Crystal & Space group & System & Functional & Remark & Formation energy with Fermi level at valence band top (charge 0) [eV] \\
\hline
orthorhombic RbKS & Pnma & barium at the potassium position (BaK), growth conditions giving the lowest defect formation energy & ML-r2SCAN+rVV10 with HSE06 band edges & further charges may be stable & 1.4 \\
cubic ruthenium disulphide & Pa$\bar{3}$ & iodine at the sulfur position (IS), growth conditions giving the lowest defect formation energy & ML-r2SCAN with HSE06 band edges & further charges may be stable & 3.0 \\
GaSiSe & P-3m1 & S on Se's site, in the growth that favours it most & ML-r2SCAN+rVV10 with HSE06 band edges & further charges may be stable & 0.1 \\
tetragonal MgSr$_3$Te$_4$ & I$\bar{4}$2m & tellurium vacancy (VTe), growth conditions giving the lowest defect formation energy & ML-r2SCAN+rVV10 with HSE06 band edges & further charges may be stable & 1.7 \\